Crystal; Space group; Functional; Result
Ti3Nb2Ga; P-3m1, No. 164; ML-r²SCAN; ΔH_f -0.18 eV/atom
K2CdTe2; Ibam, No. 72; ML-r2SCAN+rVV10; hole mass 1.71 m_0